Approximate values from a learned model for real and hypothetical materials (not calculations):

Calculations on YErSb6Te6Se6 (space group P1) with ML-r²SCAN+rVV10 yield a formation energy of -0.6 eV/atom. With ML-GGA-PBEsol, we obtain for ordered Y2Si0.875Sn0.125GePd (space group P3m1) a phonon-limited resistivity at 300 K of 82 μΩ cm. With ML-r²SCAN, we obtain for Ga5Sb3S3 (space group Cm) a bulk modulus of 42 GPa. Calculations on monolayer BiOBr on Nb(110) with ML-r²SCAN+rVV10 yield a unrelaxed work of separation of 0.7 J/m². Calculations on glassy Ni41Co20B39 with ML-r²SCAN (remark: a learned potential made the glass) yield a density of 7.7 g/cm³. Calculations on MnZrBi (space group P4/nmm) with ML-r²SCAN+rVV10 yield a plasma frequency of 2.6 eV. With ML-r²SCAN+U+rVV10, we obtain for Mg4PtO5 (space group C2/m) an estimated band gap of 1.3 eV. Calculations on a (112)-oriented Ba2YF7 surface (space group Immm) with ML-r²SCAN yield a surface energy of 0.5 J/m2. Calculations on 39.9B2O3·40.6MgO·19.6SiO2 glass with ML-r²SCAN+rVV10 (remark: a learned potential made the glass) yield a density of 2.3 g/cm³. Calculations on CeOCl2 (space group P21/m) with ML-r²SCAN+rVV10 yield a hole mass of 2.4 m_e. With ML-HSE, we obtain for 78.8SiO2·17Ta2O5·4.2Sc2O3 glass (remark: a learned potential made the glass) an estimated gap with tail states of 5.2 eV. With ML-r²SCAN, we obtain for a (10-11)-oriented strontium orthoborate surface (space group R-3c) (from the bulk band edges) an ionization energy of 4.5 eV.